According to ML-r2SCAN meta-GGA, NbRbB2O6 [Cmc2_1, No. 36] has an electron effective mass of 1.81 m_e.
At the ML-r2SCAN meta-GGA level, spinel Cr2HgS4 shows an electron effective mass of 0.29 m_e.
At the ML-r2SCAN+U level, Fe4B4S5O5 [P-1] shows an electron effective mass of 13.2 m_e.
At the ML-r2SCAN meta-GGA level, BiSb2AsO6 [P-1, No. 2] shows an electron effective mass of 0.96 m_e.
According to ML-r2SCAN meta-GGA, ZnI2O6 [P2/m, No. 10] has an electron effective mass of 1.28 m_e.
At the ML-r2SCAN+rVV10 level, ZnAgKS2 [C2/c, No. 15] shows an electron effective mass of 0.33 m_e.
At the ML-r2SCAN+rVV10 level, C2H13NO12Se2U [P-1, No. 2] shows an electron effective mass of 47 m_e.
According to ML-r2SCAN meta-GGA, Pa2LuKO7 [P2_1/c, No. 14] has an electron effective mass of 23.3 m_e.
According to ML-r2SCAN meta-GGA, Mo2IrAgO8 [P-3m1, No. 164] has an electron effective mass of 2.41 m_e.
According to ML-r2SCAN, over all directions, Sr3SbAsS6 [R3c, No. 161] has an electron effective mass of 1.25 m_e.
According to ML-r2SCAN meta-GGA, HLaO2 [R-3m, No. 166] has an electron effective mass of 0.91 m_e.
At the ML-HSE06 with spin-orbit coupling where it matters, over all directions level, BeBaH2F2 [P31m, No. 157] shows an electron effective mass of 0.75 m_e.
At the ML-HSE06 with spin-orbit coupling where it matters, over all directions level, Co2YK2B6O13 [C222_1, No. 20] (carriers: electrons) shows an electron effective mass of 10.9 m_e.
At the ML-r2SCAN meta-GGA level, BaRbPO4 [Pnma, No. 62] shows an electron effective mass of 0.48 m_e.
According to ML-r2SCAN+U, Ba8Co5Ge7O28 [P1] has an electron effective mass of 26.2 m_e.
At the ML-r2SCAN+U level, Fe(OH)3·H2O [R3, No. 146] shows an electron effective mass of 28 m_e.
At the ML-r2SCAN meta-GGA level, Rb2SbF6Br [C2/m, No. 12] shows an electron effective mass of 0.79 m_e.
According to ML-r2SCAN+rVV10, BaAsSe3 [P2_1/c, No. 14] has an electron effective mass of 1.42 m_e.
According to ML-r2SCAN meta-GGA, RbBiS4C4N4 [P2_12_12, No. 18] has an electron effective mass of 1.79 m_e.
At the ML-r2SCAN+U level, Co3Cs4F10 [P-1, No. 2] shows an electron effective mass of 41 m_e.
At the ML-r2SCAN+U level, Mg2LaO5Ga [Pbam, No. 55] shows an electron effective mass of 0.46 m_e.
According to ML-r2SCAN meta-GGA, ZnGeSiO5 [P2/c, No. 13] has an electron effective mass of 0.38 m_e.
According to ML-r2SCAN meta-GGA, TlNa3F6 [P-1, No. 2] has an electron effective mass of 0.84 m_e.
At the ML-r2SCAN+rVV10 level, UGaI6 [C2/m, No. 12] shows an electron effective mass of 4.4 m_e.
At the ML-r2SCAN+U+rVV10 level, Sn2IBrCl2 [R3m, No. 160] shows an electron effective mass of 0.53 m_e.
At the ML-r2SCAN meta-GGA level, Cs3NaRu6C6N6S8 [Pmna, No. 53] shows an electron effective mass of 5.4 m_e.
According to ML-r2SCAN meta-GGA, PdF2 [P21/c] has an electron effective mass of 2.58 m_e.
At the ML-r2SCAN+U+rVV10 level, TlAgZnH6 [P312] shows an electron effective mass of 0.37 m_e.
According to ML-r2SCAN+U+rVV10, VK2Br4Cl2 [C2/m, No. 12] has an electron effective mass of 3.3 m_e.
According to ML-r2SCAN+rVV10, (H3Se)WVSe6 [P-1] has an electron effective mass of 2.57 m_e.
At the ML-r2SCAN meta-GGA level, Sc2Ge3TeO8 [R-3] shows an electron effective mass of 1.43 m_e.
At the ML-r2SCAN+U level, W2Ti2Ca3O12 [P1, No. 1] shows an electron effective mass of 1.23 m_e.